| Crystal | Functional | Electron barrier [eV] |
|---|---|---|
| In(101)/HfGeO4(001) stack | ML-r2SCAN+rVV10 with HSE06 band edges | 1.41 |
| Cu(001)/PbWO4(001) stack | ML-r2SCAN+rVV10 with HSE06 band edges | 1.27 |
| Pt(001)/CaF2(110) stack | ML-r2SCAN+rVV10 with HSE06 band edges | 5.38 |
| Sr(111)/α-silicon nitride-type Si3N4(10−10) stack | ML-r2SCAN+rVV10 with HSE06 band edges | 3.38 |